Machine-learning estimates, not calculations

Ru(0001) deposited on YAlO₃(110); ML-predicted r2SCAN+rVV10 (remark: this method failed a lab check: work of separation); work of separation (WoS) 1.18 J/m^2